Calculated results with some random noise added

Fe on Ga's site next to S on N's site in wurtzite GaN (P63mc) was studied in approximate HSE, where its binding energy (Fe(Ga) (q = 0) + S(N) (q = +1) ⇌ (Fe(Ga)-S(N)) (q = +1), positive means attraction) equals -0.39 eV.
Interstitial F next to interstitial F in α-quartz SiO2 (P3221) was studied in approximate HSE (remark: the host may rearrange around F_i–F_i(0)), where its charge-state transition level (0/-2) referenced to the VBM equals 3.2 eV.
Within approximate HSE, Mg on Hf's site next to Ti on Hf's site in monoclinic HfO2 (P21/c) is found to have a binding energy (Mg(Hf) (q = -2) + Ti(Hf) (q = -1) ⇌ (Mg(Hf)-Ti(Hf)) (q = -3), positive means attraction) of -0.16 eV.
A complex of the Si vacancy and the N vacancy in beta-Si3N4 was studied in approximate HSE (remark: v_Si can rearrange into a lower defect), where its binding energy (V(N) (q = +1) + V(Si) (q = 0) ⇌ (V(N)-V(Si)) (q = +1), positive means attraction) equals 3.7 eV.
Within approximate HSE, C on Al's site next to N on O's site in alpha-Al2O3 (R-3c) is found to have a charge-state transition level (0/-2) under the CBM of 2.34 eV.
Within approximate HSE, As migration by the interstitial mechanism in Sc2O3 (Ia-3) (bixbyite, charge -1) is found to have an energy barrier for three-dimensional migration of 1.04 eV.
A complex of Sb substituting for Sn and Ga substituting for Sn in tetragonal rutile SnO2 was studied in approximate HSE, where its charge-state transition level (+2/+1) referenced to the VBM equals 0.18 eV.
Within approximate HSE, Au hopping between interstitial positions in MgO (Fm-3m) (rock-salt, -1 charge state) is found to have an energy barrier for three-dimensional migration of 0.59 eV.
A complex of an interstitial H atom and an interstitial H atom in h-BN was studied in approximate HSE, where its binding energy (n-type limit, EF = Ec, positive means attraction) equals -1.18 eV.
Within approximate r²SCAN, vacancy-mediated Si diffusion on the Ge sublattice in GeO2 (P42/mnm) (rutile, -4 charge state) is found to have a migration barrier Em in the [0 0 1] direction of 2.87 eV.
Within approximate r²SCAN, H hopping between interstitial positions in CdTe (F-43m) (zinc-blende, +1 charge state) is found to have an energy barrier for three-dimensional migration of 0.84 eV.
A complex of an interstitial H atom and the N vacancy in wurtzite AlN (P63mc) was studied in approximate HSE, where its binding energy (V(N) (q = 0) + H(i) (q = -1) ⇌ (V(N)-H(i)) (q = -1), positive means attraction) equals 1.18 eV.
Interstitial O next to interstitial O in monoclinic ZrO2 (P21/c) was studied in approximate HSE, where its charge-state transition level (+2/+1) under the CBM equals 3.53 eV.
Within approximate HSE, B on Si's site next to N on O's site in HfSiO4 (I41/amd) (remark: B_Si–N_O(+4) has rearranged away from the named sites) is found to have a charge-state transition level (+4/+3) referenced to the VBM of 0.63 eV.
Within approximate HSE, Al on Hf's site next to interstitial H in HfZrO4 (Pc) (an ordered alloy) is found to have a binding energy (Al(Hf) (q = -1) + H(i) (q = +1) ⇌ (Al(Hf)-H(i)) (q = 0), positive means attraction) of 0.9 eV.
Na on Zn's site next to a vacancy of Zn in wurtzite ZnO (P63mc) was studied in approximate HSE (remark: a level of Na_Zn may be missing), where its binding energy (Na(Zn) (q = -1) + V(Zn) (q = -2) ⇌ (Na(Zn)-V(Zn)) (q = -3), positive means attraction) equals -1.23 eV.